## KCoGa6 [P4/mmm], (100) surface
ML-r²SCAN results
surface energy: 0.76 J/m²

## Sr3MgNb2O9 [P-3m1], hydrogen in an interstitial position, optimal growth conditions for forming the defect
ML-r2SCAN with HSE06 band edges results
remark: further charges may be stable
formation energy with Fermi level in mid gap: 0.41 eV